However they are worded, all statements below give machine-learned estimates of the named method's results, not calculations or measurements. Some random noise has been added.

ML-r2SCAN | Pd at an interstitial site at the NiGa/Ge(001) interface (remark: an idealized interface) | interfacial dopant segregation energy | -1.7 eV
Question: For the Er (hcp)/Si(111) interface with Mg on the Si sublattice (remark: an idealized interface), what is the best-site segregation energy in ML-r2SCAN? Answer: about -1.83 eV.
Applied to an extra Fe atom between lattice sites at the junction of Rh and Ge(001) (remark: an idealized interface), ML-r2SCAN gives the segregation energy (dopant energy at the best interface site minus that inside the semiconductor) as -3.0 eV.
The table lists the ML-r2SCAN interfacial segregation energy for the Al_i defect at the interface between PdGa5 and Si(001) (remark: an idealized interface) as about -2.6 eV.
Next is the Ni_i defect at the interface that Si(111) forms with Li (bcc) (remark: an idealized interface), where ML-r2SCAN puts the segregation energy at about -0.33 eV.
Our ML-r2SCAN estimate of the interfacial dopant segregation energy for the Cr3Si/Si(110) heterointerface hosting the H_i defect (remark: an idealized interface) is -1.61 eV.
Modelling the Pt_i defect where TiGe2 meets SiGe(001) (remark: an idealized interface) with ML-r2SCAN, one finds that the segregation energy (negative when the best interface site is more stable than a site inside the semiconductor) is -2.2 eV.
With the ML-r2SCAN functional, the segregation energy (final minus initial energy as the dopant leaves the semiconductor interior for the best interface site) for substitutional Bi at the plane of contact between YGe and SiGe(001) (remark: an idealized interface) works out to -1.4 eV.
Modelling Te at a site normally held by Si at the buried interface of TaS2 (relaxed from COD 9007815)-covered Si(001) (remark: an idealized interface) with ML-r2SCAN, one finds that the segregation energy (final minus initial energy as the dopant leaves the semiconductor interior for the best interface site) is about -1.6 eV.
According to ML-r2SCAN, the interface segregation energy (referenced to the dopant inside the semiconductor, negative if the best interface site attracts it) for the YZn/Si(001) heterointerface hosting interstitial Co (remark: an idealized interface) equals -2.0 eV.
Within the ML-r2SCAN approximation, the segregation energy per dopant atom for an extra Pd atom between lattice sites at the buried interface of Cu (fcc)-covered Si(110) (remark: an idealized interface) takes the value -1.5 eV.
The table lists the ML-r2SCAN segregation energy (dopant energy at the best interface site minus that inside the semiconductor) for N on the Ge sublattice at the boundary between Ge(111) and a film of CuSe2 (remark: an idealized interface) as -1.1 eV.
If ML-r2SCAN is used for the Al interstitial at the junction of ScIn3 (relaxed from COD 1539387) and SiGe(001) (remark: an idealized interface), the resulting dopant segregation energy is -2.29 eV.
